Machine-learned estimates follow: all values approximate what the named method would give, and none is a calculation or measurement. Some random noise has been added.

For the pairing energy (neutral pair from neutral constituents, positive means attraction) of a vacancy of Zr next to Na on Si's site in ZrSiO4 (I41/amd), estimated HSE06 yields about 4.7 eV.
Result for the Os/Si (110) interface with B substituting for Si (remark: an idealized interface), estimated r2SCAN level, interface segregation energy: about -0.84 eV.
In estimated HSE06, the binding energy (positive if they attract) (between neutral defects) associated with a defect pair of a substitutional scandium atom and a substitutional manganese atom in Si is 2.13 eV.
Method: estimated HSE06; property: binding energy (positive if they attract) (between neutral defects); structure: Pt(i)-Zn(i) in zinc-blende Si0.5Ge0.5 (ordered mixed crystal); value: about 1.22 eV.
Checked the estimated HSE06 binding energy (positive if they attract) (between neutral defects) for the W_{Al}–Na_{i} pair in theta-Al2O3 and got 0.70 eV.
As for an interface holding 7.9 Cl atoms per square nanometre between Os (0001) and Nb$_2$O$_5$ (111) (remark: not checked against measurements), the relaxed separation energy per unit area with estimated r2SCAN comes out at 0.2 J m⁻².
In the case of Al$_3$Sc (111)/WSi-terminated W$_5$Si$_3$ (110) with 11.2 P atoms per square nanometre between film and substrate (remark: this method has passed no lab check, and failed one on pairs that react), the work of separation (relaxed separated slabs minus the joined interface, per unit area, with the impurity on its preferred side) from estimated r2SCAN+rVV10 is 1.85 J m⁻².
The E_bind (positive = bound) for neutral pair from neutral constituents for B on C's site next to Co on C's site in C (Fd-3m), according to estimated HSE06, is 2.09 eV.
Applied to a complex of an In atom occupying a Si lattice site and the H interstitial in zinc blende GeSi (F-43m, no. 216, an ordered alloy), estimated HSE06 gives the association energy for neutral defects (> 0 is attractive) as 1.66 eV.
The table lists the estimated HSE06 E$_{b}$ (neutral defects, positive = bound) for Be on Si's site next to Na on Si's site in diamond cubic Si (Fd-3m) as about 2.0 eV.
What does estimated HSE06 give for the trap binding energy (last interstitial only, all species neutral, positive if trapped) of the complex formed when the O_i defect joins the Te2V complex in diamond-cubic Ge (Fd-3m)? about 2.0 eV.
